## Zn$_6$Mg$_2$Sb$_6$SeS$_{19}$ (space group R$\bar{3}$, no. 148)
ML-r2SCAN+rVV10 results
∂E$_g$/∂p: -21 meV/GPa

## BaSb$_2$O$_4$ (space group P4$_2$/n, no. 86)
ML-r²SCAN results
∂E$_g$/∂p: -49 meV/GPa

## Bi$_2$O$_9$Se$_2$ (space group P$\bar{1}$, no. 2)
ML-r²SCAN results
∂E$_g$/∂p: 5 meV/GPa

## AgY$_2$KS$_4$ (space group Cmcm, no. 63)
ML-r²SCAN results
∂E$_g$/∂p: -43 meV/GPa